compound	symmetry	case	theory	remark	(0/+) thermodynamic transition level above the valence band edge [eV]
BaAgSeF	P4/nmm	lanthanum-on-silver substitution	ML-HSE06	further charges may be stable	2.06
Na$_4$GeS$_3$	Pn$\bar{3}$m	sodium interstitial	ML-r2SCAN+rVV10 with HSE06 band edges	further charges may be stable	2.30